Output of a DFT surrogate for real and hypothetical materials:

Formula & Symmetry & Case & Functional & Remark & Result \\
\hline
Na2NpPuS4 & P2/m & - & ML-r²SCAN shifted to the HSE06 gap & - & estimated absorption edge offset above Eg 0.185 eV \\
film of TaC(100) on CdO(100) & - & - & ML-r²SCAN+rVV10 with HSE06 band edges & this method failed a lab check & Schottky barrier Φp 2.03 eV \\
ScBe2Ga2 & No. 129 & - & ML-r²SCAN & - & interband ε2 at 2 eV 19.7 \\
amorphous 93.6MgO·6.4B2O3 & - & - & ML-r²SCAN with HSE06's shift & a learned potential made the glass; this method failed a lab check & n (λ = 633 nm) 1.683 \\
C20H22F4O6P2 & C2 & - & ML-r²SCAN+rVV10 shifted to the HSE06 gap & - & long-wavelength index of refraction 1.65 \\
BaTiO3 & No. 160 & hydrogen interstitial (H_i) & ML-r²SCAN, against HSE06's band edges & - & ionisation energy of the defect's deepest level with respect to the closer band edge 0.414 eV \\
Ti4TaRu3 & No. 47 & - & ML-r²SCAN & - & largest intraband plasma frequency 5.34 eV \\
SrCu(CO3)F2 & No. 176 & - & ML-r²SCAN & - & estimated volumetric deformation potential of the energy gap 0.67 eV \\
Zn3AsI3 & No. 71 & - & ML-r²SCAN + spin-orbit coupling & - & CB spin-splitting coefficient α 0.0000 eV Å \\
Ba3Co3Ni4Te3O21 & No. 149 & - & ML-r²SCAN+U and HSE06 & - & infrared intensity IIR of the strongest IR-active phonon 4012 km/mol \\
BiPS3 & No. 62 & - & ML-r²SCAN+rVV10 and r²SCAN & - & electron polaron effective mass 0.57 m0 \\
PrCuZn & No. 189 & - & ML-r²SCAN & - & imaginary part of the relative permittivity at 633 nm 19.2 \\
TbTaS4 & P2/c & at 300 K & ML-r²SCAN & - & lattice thermal conductivity at a grain size of 100 nm 2.31 W m⁻¹ K⁻¹ \\
Sr5LaZn6 & No. 65 & - & ML-r²SCAN & - & RMS Fermi velocity 4.48 ×10⁵ m/s \\
Li4Ca3Ge2N6 & No. 12 & - & ML-r²SCAN & - & energy of the next conduction band above the lowest one 0.60 eV \\
Ta4Ti4SnC5S2 & No. 123 & - & ML-r²SCAN & - & smallest principal plasma frequency 1.80 eV \\
Na3YSc2S7 & C2/m & - & ML-r²SCAN shifted to the HSE06 gap + spin-orbit coupling & - & double refraction for 589 nm light 0.41 \\
In3O3(AsO4) & No. 160 & - & ML-r²SCAN & - & highest zone-center longitudinal optical phonon frequency 915 cm⁻¹ \\
Be2SnGeP4 & No. 115 & - & ML-r²SCAN & - & max. thickness-mode k² 0.03 % \\
Ti3FeIrPt & No. 216 & - & ML-r²SCAN & - & log-log slope of magnetic moment versus volume 2.15 \\
Rh8InAl2 & No. 12 & - & ML-r²SCAN & - & −ε1/ε2 at 633 nm 0.43 \\
Y8As4P3S & No. 166 & - & ML-r²SCAN & - & interband ε2 at 0.5 eV 0.60 \\
amorphous 70.2SiO2·14.7GeO2·10.5CaO·4.7Al2O3 & - & - & ML-r²SCAN+rVV10 & a learned potential made the glass & average nearest-neighbor bond length 1.765 Å \\
CsNiCl3 & P63/mmc & - & ML-r²SCAN+U and HSE06 & - & largest ωLO among the polar modes 274 cm⁻¹ \\